Q: What does ML-DFT-r2SCAN give for BaHfSi2O7 [C2]?
A: The cohesive energy with spin-orbit coupling is 6.75 eV/atom.

Q: What does ML-DFT-r2SCAN give for V4AuInN2 [P-6m2]?
A: The sunlight absorbed by an opaque piece is 41.1 %.

Task: estimate the ML-DFT-r2SCAN result for orthorhombic SiYZn<sub>2</sub> [#63].
Answer: interband ε2 (1.25 eV) 23.2

Q: What does ML-DFT-HSE06 give for triclinic B<sub>20</sub>C<sub>18</sub>N<sub>4</sub>O<sub>6</sub> [#2]?
A: The estimated band gap with spin-orbit coupling is 1.89 eV.